Surrogate-model predictions for materials that may not exist

crystal; theory; interfacial energy [J m-2]
SiGe (110) covered by La₅Si₃; ML-r2SCAN meta-GGA; -0.19
F-terminated diamond (110) covered by Ti₃Ir; ML-r2SCAN meta-GGA; -3.63
Nb3Se4 on SiGe(110); ML-r2SCAN meta-GGA; 0.96
ZnO (101̄0) covered by YAs; ML-r2SCAN meta-GGA; -1.01